Within ML-r2SCAN+rVV10, amorphous In45Zn33La16Sb6 oxide (remark: a learned potential made the glass) is found to have a formation energy per atom of -2.03 eV/atom.
Li on Sr's site in SrIn2O6 [P-31m] was studied in ML-DD-RSH-CAM (remark: further charges may be stable), where its ε(-/0) − E_v equals 2.38 eV.
Within ML-r²SCAN, LiSr2InSi2 [Pnma] is found to have a predicted bandgap energy of 0.07 eV.
SiO₂/HfO₂ (amorphous, oxide dipole layer with Ho/Tl = 50/50) was studied in ML-r²SCAN (remark: a learned potential made the glass; this method failed a lab check; the HfO2 is largely crystalline), where its V_th shift equals -0.776 V.